ML estimates for real and hypothetical materials

With ML-r²SCAN with HSE06's shift, we obtain for amorphous Ta71Cu29 oxide (remark: a learned potential made the glass; this method failed a lab check) an estimated Tauc gap of 4.33 eV.
With ML-r2SCAN, we obtain for Zr(PO₄)Cl in C2/m, #12 a formation energy of -2.83 eV/atom.
Calculations on Cu₃Ga₃S₄Se₂ in C2, #5 with ML-r2SCAN yield an electronic permittivity by r2SCAN of 8.1.
Calculations on rhombohedral Sb₂Te₂Se(0001)/tetragonal ZnCN₂(110) with ML-r²SCAN+rVV10 (remark: this method failed a lab check) yield a work of separation of 0.26 J/m².
Calculations on the CaSnO₃(001) (orthorhombic perovskite type)/Sb(0001) interface with ML-r²SCAN+rVV10 (remark: this method failed a lab check) yield a work of separation of 0.47 J/m².
With an ML model of a dielectric-dependent hybrid with spin–orbit coupling, we obtain for the interface of β-Al₀.₅In₀.₅GaO₃ with β-Al₀.₂₅In₀.₂₅Ga₁.₅O₃, coherently strained to (001)-oriented β-In₀.₂₅Ga₁.₇₅O₃ (remark: this method failed a lab check) a hole barrier from the first layer into the second of 0.15 eV.
With ML-r²SCAN+rVV10 with HSE06 band edges, we obtain for the Li₂SiO₃(100) (lithium metasilicate type)/Pd(111) interface an electron barrier of 4.01 eV.
Calculations on a Sr₃Sc(CO₃)F₇(2 2 1) slab in Cmcm, #63 (from the bulk band edges) with ML-HSE06 yield an ionization potential of 8.07 eV.
Calculations on a Sc₃AsTe₂(1 3 1) slab in C2/c, #15 with ML-PBEsol yield a surface energy of 0.55 J/m2.
With ML-r2SCAN, we obtain for the (010) surface of GeB4O7 in Pmn21 an ionization potential of 6.66 eV.
With ML-r²SCAN+rVV10, we obtain for cubic Fe(100)/cubic GaP(110) (remark: this method failed a lab check) a work of separation of 2.33 J/m².
Calculations on TlSc3N2 in P63/mmc with ML-r2SCAN yield a resistivity at 300 K of 21.6 μΩ cm.
Calculations on a dilute Cu solute in Rh in Fm-3m with ML-r2SCAN yield a heat of solution from its element of 0.30 eV.
Calculations on a RhCu₂Au₅(0 0 1) slab in P4/mmm, #123 with an ML model of the study of adsorption in HSE06 (starting from r²SCAN+rVV10's structures) yield an adsorption energy of S by HSE06 of -0.32 eV.
Calculations on melt-quenched amorphous Si-Y-Ti-La-O (cation ratio Si:Y:Ti:La = 66:19:11:4) with ML-r2SCAN (remark: a learned potential made the glass) yield an estimated gap with tail states of 3.49 eV.
With ML-r2SCAN, we obtain for a ScAlTe₃Cl(101̄2) slab in P3̄m1, #164 a work function of 5.54 eV.
With ML-HSE06, we obtain for interstitial F in CsBe2GaF8 in R-3m (remark: further charges may be stable) a transition level above valence band (0/-1) of 3.12 eV.
Calculations on a cubic RbCl(110)/cubic PbSe(110) stack with ML-r²SCAN+rVV10 with HSE06 band edges yield a valence offset (film less substrate) of -3.30 eV.
With ML-r2SCAN, we obtain for Mg₃WIr₄ in P4/mmm, #123 a plasma frequency of 4.41 eV.
Calculations on InSc₃O₆ in Cm, #8 with ML-HSE06 yield an electronic permittivity of 4.10.
Calculations on orthorhombic ScAlN₂(010) [wurtzite (10-10)]/tetragonal YVO₄(110) with ML-r²SCAN+rVV10 (remark: this method failed a lab check) yield a work of separation of 1.40 J/m².
With ML-r2SCAN, we obtain for Y₇ErZn₆In₈ in C2/m, #12 (remark: 4f levels left out) an estimated band gap of 0.00 eV.
Calculations on a Hf₄CuN₂(1 1 1) slab in Cmcm, #63 with ML-r2SCAN yield a work function of 3.57 eV.
Calculations on Ca2Mg7P7H5O26 in Cc with ML-r²SCAN+D4 yield an estimated band gap of 6.14 eV.
With ML-r2SCAN, we obtain for the neutral point defect V_Rb in Rb₆CuTi₂O₈ in P1̄, #2 (Rb-rich chemical potentials) a formation energy of 2.77 eV.
With ML-r2SCAN, we obtain for amorphous iron-cobalt-nickel-boron (39 at.% Fe, 27 at.% Co, 18 at.% Ni and 16 at.% B) (remark: a learned potential made the glass) a formation energy of 0.02 eV/atom.
With ML-r²SCAN+rVV10, we obtain for MgSnCd₂S₄ in I4̄2m, #121 (remark: without LO-TO splitting) a highest zone-center phonon of 326 cm-1.
With ML-r2SCAN, we obtain for a V₅As₄(1 1 0) slab in I4/m, #87 a surface energy of 0.88 J/m2.
With ML-r²SCAN+rVV10, we obtain for amorphous Fe37Hf32La31 oxide (remark: a learned potential made the glass) a formation energy of -3.27 eV/atom.
With ML-r2SCAN, we obtain for Sc at infinite dilution in elemental manganese (Mn) in P4₁32, #213 a heat of solution from its element of 0.10 eV.
Calculations on La₃Ga₂P in Cmmm, #65 with ML-r2SCAN yield a plasma frequency of 2.77 eV.
Calculations on the point defect N_Y in YAl₄N₅ in Pmn2₁, #31 (at the allowed chemical potentials that minimize its formation energy) with ML-r²SCAN with HSE06 band edges (remark: further charges may be stable) yield a formation energy with Fermi level in mid gap of 5.66 eV.